Surrogate-model predictions

We ran ML-estimated HSE06 on W on Ti's site next to W on Ti's site in anatase TiO2 (remark: shallow levels aren't counted) and found that its depth of the +3/+2 level below the CBM is 0.58 eV.

We ran ML-HSE06 on a Li atom at an interstitial site beside a Ca atom occupying an Al site in wurtzite AlN (remark: shallow levels aren't counted) and found that its charge transition level (+2/+1) below the conduction band minimum is 5.56 eV.

When the C_O-Li_Zr complex in monoclinic ZrO2 is calculated with surrogate HSE06 (remark: shallow levels aren't counted), the distance of the -3/-5 level below the conduction band is 1.17 eV.

We ran ML-predicted HSE06 on the nearest-neighbour configuration of a vacancy left by a missing N atom and the Ti_B substitutional defect in h-BN (P63/mmc) (remark: shallow levels aren't counted) and found that its energy of the +2/+1 transition below the conduction band bottom is 4.79 eV.

When the nearest-neighbour pair of a single Ca atom replacing Hf and the Zn-on-Hf substitution in HfZrO4 (Pc) (an ordered alloy) is calculated with estimated HSE06 (remark: shallow levels aren't counted), the transition level below conduction band (+1/0) is 5.06 eV.

We ran ML-estimated HSE06 on Al occupying one Si site in the first coordination shell of one Ni atom in an interstitial position in Si2N2O (Cmc21) (remark: shallow levels aren't counted) and found that its ε(+1/0) measured down from the conduction band edge is 5.45 eV.

When a nearest-neighbor pair of a phosphorus atom occupying an oxygen site and calcium on the aluminum site in rhombohedral perovskite LaAlO3 is calculated with ML-estimated HSE06 (remark: shallow levels aren't counted), the transition level below conduction band (+2/0) is 3.1 eV.

We ran surrogate HSE06 on substitutional molybdenum on the tin sublattice paired with a Co_i interstitial in alpha-SnO (remark: shallow levels aren't counted) and found that its energy of the +2/+1 transition below the conduction band bottom is 0.32 eV.